Calculated results with some random noise added

At the approximate HSE06 level, substitutional Sn on the Hf site neighboring substitutional La on the Hf site in monoclinic HfO2 shows a transition level ε(-1/0) measured from the VBM of 0.78 eV.
At the approximate HSE06 level, substitutional Zr on the Al site neighboring substitutional C on the O site in α-Al2O3 (#167) shows a transition level ε(-1/0) measured from the VBM of 4.84 eV.